Estimated by a model fitted to DFT

{"formula": "bixbyite Y2O3", "case": "Hf on Y's site next to interstitial C", "xc": "ML-HSE06", "pair binding energy (Hf_Y(+1) + C_i(+1) → Hf_Y–C_i(+2)) [eV]": -0.01}
{"formula": "wurtzite AlN", "sg": "P63mc", "case": "substitutional Sn on the Al sublattice beside a Ge atom occupying an Al site", "xc": "estimated HSE06", "binding energy (positive if they attract) (Ge_Al(+1) + Sn_Al(-1) → Ge_Al–Sn_Al(0)) [eV]": 0.68}
{"formula": "polar orthorhombic HfO2", "case": "Ti on Hf's site next to W on Hf's site", "xc": "estimated HSE06", "binding energy of the +3 complex [eV]": 0.04}
{"formula": "monoclinic ZrO2", "case": "O on Zr's site next to interstitial Fe", "xc": "estimated HSE06", "binding energy for E_F pinned at the conduction band's bottom [eV]": 1.9}
{"formula": "wurtzite ZnO", "case": "Na on Zn's site next to Sc on Zn's site", "xc": "ML-predicted HSE06", "binding energy (positive if they attract) (Na_Zn(-1) + Sc_Zn(+1) → Na_Zn–Sc_Zn(0)) [eV]": 0.55}
{"formula": "In0.5Ga0.5As, with In and Ga in alternate (001) planes (the real alloy is mostly random)", "case": "molybdenum in place of one indium atom beside aluminum replacing a gallium atom", "xc": "estimated HSE06", "binding energy (positive if they attract) (Fermi level at the conduction band's bottom) [eV]": 0.01}
{"formula": "fluorite CaF2", "case": "F vacancy and substitutional Zn on the Ca site on neighbouring sites", "xc": "surrogate HSE06", "complex binding energy, Zn_Ca(0) + v_F(+1) → Zn_Ca–v_F(+1) [eV]": 0.44}
{"formula": "β-Si3N4", "case": "Fe substituting for Si adjacent to a single C atom replacing Si", "xc": "ML-predicted HSE06", "binding energy (positive if they attract) (C_Si(0) + Fe_Si(0) → C_Si–Fe_Si(0)) [eV]": 0.72}
{"formula": "α-Al2O3", "case": "nearest-neighbour pair of an interstitial Cu atom and the Fe_Al substitutional defect", "xc": "ML-estimated HSE06", "E_B (neutral) [eV]": 4.57}
{"formula": "zinc-blende CdTe", "case": "Te vacancy beside Mg substituting for Cd", "xc": "surrogate HSE06", "reaction energy gain for Mg_Cd(0) + v_Te(+2) → Mg_Cd–v_Te(+2) [eV]": 0.05}
{"formula": "germanium", "case": "interstitial Mn paired with As on the Ge sublattice at nearest-neighbour distance", "xc": "estimated HSE06", "binding energy (positive if they attract) (As_Ge(+1) + Mn_i(0) → As_Ge–Mn_i(+1)) [eV]": 0.14}
{"formula": "litharge-type SnO", "case": "Fe on the Sn site next to a F_i interstitial", "xc": "surrogate HSE06", "binding energy (positive if they attract) (Fe_Sn(0) + F_i(-1) → Fe_Sn–F_i(-1)) [eV]": 0.24}
{"formula": "β-Ga2O3", "case": "substitutional Lu on the Ga site and Ni at an interstitial site on neighbouring sites", "xc": "ML-predicted HSE06", "binding energy (attraction positive) for Lu_Ga(0) + Ni_i(+1) → Lu_Ga–Ni_i(+1) [eV]": 0.02}
{"formula": "rock-salt MgO", "case": "nearest-neighbour configuration of F substituting for O and the V_Mg defect", "xc": "ML-estimated HSE06", "pair binding energy (F_O(+1) + v_Mg(0) → F_O–v_Mg(+1)) [eV]": 0.62}
{"formula": "bixbyite In2O3", "sg": "Ia-3", "case": "interstitial K next to interstitial O", "xc": "estimated HSE06", "binding energy for K_i(+1) + O_i(-2) → K_i–O_i(-1) [eV]": 1.2}
{"formula": "h-BN", "case": "Si occupying one B site paired with the Be_i defect at nearest-neighbour distance", "xc": "ML-estimated HSE06", "binding energy for Si_B(-1) + Be_i(0) → Si_B–Be_i(-1) [eV]": 1.1}